# Learned estimates of DFT results for real and hypothetical materials

Within ML-r²SCAN+rVV10, Si-Al-O-N glass (cation ratio Si:Al = 86:14, N/(N+O) = 0.43) (remark: a learned potential made the glass) is found to have an elastic modulus (E) of 153 GPa.
AgZn on AlAs(001) was studied in ML-r²SCAN with HSE06 band edges (remark: this method failed a lab check), where its n-type Schottky barrier equals 1.1 eV.